η-uranium trioxide
functional: ML-r2SCAN
electronic polarizability αe: 7.7 Å³ per formula unit

RaZn2Si2O7 (Cmcm, orthorhombic)
functional: ML-r2SCAN
electronic polarizability αe: 16.0 Å³ per formula unit

Sr2Ca2Sb2S (P1, triclinic)
functional: ML-r²SCAN and r²SCAN+rVV10
electronic polarizability αe: 36.5 Å³ per formula unit

Ca2GeTe4 (Pnma, orthorhombic)
functional: ML-r²SCAN and r²SCAN+rVV10
electronic polarizability αe: 38.8 Å³ per formula unit

Sr2LaInSe5 (Cmc21, orthorhombic)
functional: ML-HSE06
electronic polarizability αe: 38.4 Å³ per formula unit

sodium tetrathiotantalate (I-43m, cubic)
functional: ML-r²SCAN and r²SCAN+rVV10
electronic polarizability αe: 22.2 Å³ per formula unit

Na3Ca5Lu3TeS10 (Fdd2)
functional: ML-HSE06
electronic polarizability αe: 57.1 Å³ per formula unit

Rb2CdV2O6Cl2 (Cm, monoclinic)
functional: ML-r2SCAN
electronic polarizability αe: 25.3 Å³ per formula unit

Pb5Hf2Ti3O15 (Pmm2, orthorhombic)
functional: ML-r2SCAN
electronic polarizability αe: 48.5 Å³ per formula unit

Ba7Hf(BO3)6 (R-3, rhombohedral)
functional: ML-r2SCAN
electronic polarizability αe: 47.4 Å³ per formula unit

CsEuAsO3 (P-6, hexagonal)
functional: ML-HSE06
electronic polarizability αe: 12.8 Å³ per formula unit

ScP3O9 (Cc)
functional: ML-HSE06
electronic polarizability αe: 13.9 Å³ per formula unit

KHSeO4 (P1, triclinic)
functional: ML-r2SCAN
electronic polarizability αe: 8.0 Å³ per formula unit

BaCdGe2P4 (P1, triclinic)
functional: ML-r2SCAN
electronic polarizability αe: 34.8 Å³ per formula unit

Sr16Hf7TiSn8O48 (Fm-3m, cubic)
functional: ML-HSE06
electronic polarizability αe: 55.9 Å³ per formula unit

Tl3TaTe4 (I-43m, cubic)
functional: ML-r²SCAN and r²SCAN+rVV10
electronic polarizability αe: 51.2 Å³ per formula unit

Mg2GeO4(SeO3) (P21)
functional: ML-HSE06
electronic polarizability αe: 12.2 Å³ per formula unit

BaI2 (P-3m1)
functional: ML-r2SCAN
electronic polarizability αe: 15.5 Å³ per formula unit

Sr2TeF2 (I4/mmm, tetragonal)
functional: ML-r²SCAN and r²SCAN+rVV10
electronic polarizability αe: 13.0 Å³ per formula unit

K3TaS4 (I-43m)
functional: ML-HSE06
electronic polarizability αe: 25.5 Å³ per formula unit

Li2Gd4Ti3O14 (R-3)
functional: ML-r2SCAN
electronic polarizability αe: 36.8 Å³ per formula unit

Mg13NbV6F40 (Pmmm, orthorhombic)
functional: ML-HSE06
electronic polarizability αe: 35.5 Å³ per formula unit

calcium selenite (P21/m, monoclinic)
functional: ML-HSE06
electronic polarizability αe: 7.0 Å³ per formula unit

RaMnPoO6 (P312, trigonal)
functional: ML-HSE06
electronic polarizability αe: 18.1 Å³ per formula unit